Estimates, from a fitted model

Columns: ML-estimated high-frequency dielectric constant; ML-estimated bulk modulus [gigapascals]; ML-estimated Debye temperature θ_D [K]; ML-estimated formation enthalpy [eV per atom]
CdAs2S4 = 7.1, 23.9, 203, -0.32
Li2O15P2W3 (I4_1/amd) = 3.75, 74, 389, -2.4
lithium tetrafluoroaluminate (LiAlF4) = 1.85, 77, 602, -3.7
antimony pentafluoride (SbF5) = 2.03, 14.2, 234, -2.3
Cd0.92Mn0.08S = 5.4, 61, 216, -0.78
ZnAg2Se2 = 8.8, 59, 181, -0.37
CaCu3Zr4O12 = 5.1, 190, 570, -2.9
HoRhO3 = 6.6, 200, 419, -2.5
Ga0.4Al0.6Sb = 11.5, 57, 284, -0.25
Al0.87Ga0.13N = 4.26, 204, 875, -1.5
PdBr = 7.5, 32.1, 158, -0.36
K2Y2As2S9 (C2/m) = 4.89, 26.3, 236, -1.2
Mg6AlSb4P = 10.1, 44.7, 258, -0.50
O13P4Re2 = 2.93, 41.4, 344, -2.1
CoMnNd2O6 = 5.6, 166, 410, -2.8
TiBeNCl3 = 3.73, 22.2, 263, -1.7
Y3Zr2S8Ag3Se2 = 7.2, 66, 244, -1.6
YbP12Pt4 = 17.0, 159, 374, -0.67
Na2CrF5 = 1.91, 44.2, 421, -3.0
Mg0.86Ca0.14S (Fm-3m) = 4.95, 71, 498, -1.8
In9As2P7 = 9.8, 65, 286, -0.35
DyTaS4 = 8.3, 70, 252, -1.6
Te5Pb2O14 = 5.1, 79, 287, -1.2
TaBr3 = 6.1, 20.2, 146, -1.0